Approximate values from a learned model for real and hypothetical materials (not first-principles results)

Pd dissolved in Mo at 850 K | ML-r²SCAN | free energy of segregation to grain boundaries: -1.13 eV
Au dissolved in Al at 800 K | ML-r²SCAN | free energy of segregation to grain boundaries: -0.43 eV
Ir dissolved in Pt at 800 K | ML-r²SCAN | free energy of segregation to grain boundaries: 0.05 eV
Ta dissolved in Ru at 500 K | ML-r²SCAN | free energy of segregation to grain boundaries: -0.26 eV